Learned estimates of DFT results for materials that may not exist (not first-principles results).

1. Na6NiO4 (Pnma): ML-r2SCAN+U E_form -1.35 eV per atom